- C12H9Br2O4P [Pc]: ML-r²SCAN+rVV10 density-of-states mass m_d* for holes 8.2 m0
- Cs3RbK4Cl8 [R-3m, no. 166]: ML-r²SCAN+rVV10 density-of-states mass m_d* for holes 7.5 m0
- KCaF3 (potassium calcium trifluoride) [R3c, no. 161]: ML-DFT-r2SCAN density-of-states mass m_d* for holes 25.3 m0
- BaTiS3 (barium titanium trisulfide) [P6_322, no. 182]: ML-DFT-r2SCAN density-of-states mass m_d* for holes 0.88 m0
- B3Au4ICl12 [Cmm2, no. 35]: ML-r²SCAN+rVV10 density-of-states mass m_d* for holes 3.79 m0
- RbCa9Fe4Rh3O20 [P-1, no. 2]: ML-r²SCAN+U density-of-states mass m_d* for holes 5.4 m0
- S12H8Cl2N4Ni [Fdd2, no. 43]: ML-r²SCAN+rVV10 density-of-states mass m_d* for holes 7.8 m0
- PbHfSe3 [C2/c]: ML-DFT-r2SCAN density-of-states mass m_d* for holes 0.85 m0
- K2CdTiF8 [Cmmm, no. 65]: ML-DFT-r2SCAN density-of-states mass m_d* for holes 9.5 m0
- BaLaSbO5 [P2_1, no. 4]: ML-DFT-r2SCAN density-of-states mass m_d* for holes 6.5 m0
- Cs3Sc2USe6 [C2/m, no. 12]: ML-DFT-r2SCAN density-of-states mass m_d* for holes 12.3 m0
- Ca2Pt(CN)4I2 [P2_1/c, no. 14]: ML-DFT-r2SCAN density-of-states mass m_d* for holes 2.74 m0
- Zr3Sc2Zn10Te20Pb5 [P2_1, no. 4]: ML-r²SCAN+rVV10 density-of-states mass m_d* for holes 2.36 m0
- Mg2Zn3Bi10Te20 [P1, no. 1]: ML-r²SCAN+rVV10 density-of-states mass m_d* for holes 1.21 m0
- Sr2MnO4 [I4/mmm]: ML-r²SCAN+U density-of-states mass m_d* for holes 5.3 m0
- Sn2InSbTe5 [Cmc2_1, no. 36]: ML-r²SCAN+rVV10 density-of-states mass m_d* for holes 1.01 m0
- SrFeO2Cl [C2/m, no. 12]: ML-r²SCAN+U density-of-states mass m_d* for holes 14.3 m0
- CsTlCo2Cl8 [P-1, no. 2]: ML-r²SCAN+U+rVV10 density-of-states mass m_d* for holes 6.9 m0
- Ca3Fe(CN)3 [P6_3/m, no. 176]: ML-DFT-r2SCAN density-of-states mass m_d* for holes 9.6 m0
- CrInTe3 [Pnma, no. 62]: ML-r²SCAN+rVV10 density-of-states mass m_d* for holes 1.20 m0
- La2Be2Al2Se3O14 [P2_12_12_1, no. 19]: ML-DFT-r2SCAN density-of-states mass m_d* for holes 10.8 m0
- RbNbOI4 [C2, no. 5]: ML-r²SCAN+rVV10 density-of-states mass m_d* for holes 2.56 m0
- AcCu3S3 [R-3, no. 148]: ML-DFT-r2SCAN density-of-states mass m_d* for holes 1.84 m0
- H2NaYbBr6 [Fm-3m]: ML-r²SCAN+rVV10 density-of-states mass m_d* for holes 5.4 m0
- Ca2InWO6 [C2/m, no. 12]: ML-r²SCAN+U density-of-states mass m_d* for holes 10.6 m0
- Lu2SeSCl2 [Pmmn, no. 59]: ML-r²SCAN+rVV10 density-of-states mass m_d* for holes 1.70 m0
- (H3O)HSeO4 [P2_12_12_1, no. 19]: ML-r²SCAN+rVV10 density-of-states mass m_d* for holes 13.5 m0
- C7H17NO7S [P-1, no. 2]: ML-r²SCAN+rVV10 density-of-states mass m_d* for holes 13.3 m0
- double perovskite Sr2InOsO6: ML-r²SCAN+U density-of-states mass m_d* for holes 3.14 m0
- CsRb2Sb2Br9 [P-3m1]: ML-r²SCAN+rVV10 density-of-states mass m_d* for holes 1.52 m0
- KZnV3O9 [R3]: ML-DFT-r2SCAN density-of-states mass m_d* for holes 12.1 m0
- MgMn2(PO4)2F2 [P-1, no. 2]: ML-r²SCAN+U density-of-states mass m_d* for holes 8.5 m0